Surrogate-model predictions

| Crystal | Functional | Work of interfacial separation [J/m²] |
|---|---|---|
| TiAl(101) grown on Cu(111) | estimated r²SCAN+rVV10 | 3.48 |